Machine-learning estimates, not calculations

formula & system & functional & remark & result \\
\hline
ferroelectric orthorhombic hafnium oxide & silicon replacing oxygen next to manganese replacing hafnium ($\mathrm{Si_{O}}$–$\mathrm{Mn_{Hf}}$) & ML-predicted DFT-HSE06 & - & binding energy of the complex (positive if bound) for $\mathrm{Mn_{Hf}}^{-2}$ + $\mathrm{Si_{O}}^{-2}$ → ($\mathrm{Mn_{Hf}}$-$\mathrm{Si_{O}}$)$^{-4}$ -0.06 eV \\
4H-silicon carbide & carbon self-interstitial next to vanadium replacing carbon & ML-estimated DFT-HSE06 & shallow levels aren't counted & E(+1/0) - E$_{VBM}$ 1.61 eV \\